Machine-learning estimates, not calculations

At the ML-predicted HSE level, an Al monovacancy next to Sb at the Al position in alpha-aluminum(III) oxide shows a pair binding energy (neutral pair from neutral constituents, positive = bound) of 8.47 eV.